ScGe3 (space group Pm-3m)
functional: ML-r²SCAN
predicted bandgap: 0.00 eV